Surrogate-model predictions

Crystal  Symmetry  System  Method  Migration barrier [eV]
ZnTe  F-43m  C migration by the vacancy mechanism, zinc-blende, on Te's site, paired with a vacancy of Te, charge +2  ML-predicted r2SCAN  1.58
zinc monoselenide (ZnSe)  F-43m, no. 216  interstitial antimony (Sb(i)) diffusion, zinc-blende, charge state +1  ML-r2SCAN  0.64
lithium metatantalate (LiTaO3)  R3c, no. 161  V(O)-mediated Te(O) diffusion, rhombohedral, charge state +2  surrogate HSE06  2.77
HfO2  Pca21  N migration by the interstitial mechanism, polar orthorhombic, charge -3  ML-r2SCAN  1.33
yttrium aluminium garnet (Y3Al5O12)  Ia-3d, no. 230  interstitial hafnium (Hf(i)) diffusion, garnet, charge state +4  estimated HSE06  1.66
diindium trioxide (In2O3)  Ia-3, no. 206  interstitial gallium (Ga(i)) diffusion, bixbyite, charge state +1  ML-r2SCAN  1.1
tin(IV) oxide (SnO2)  P4_2/mnm, no. 136  interstitial tungsten (W(i)) diffusion, rutile, charge state +1  ML-predicted r2SCAN  1.41
carborundum (SiC)  F-43m, no. 216  V(Si)-mediated Ti(Si) diffusion, 3C, charge state -2  ML-r2SCAN  4.14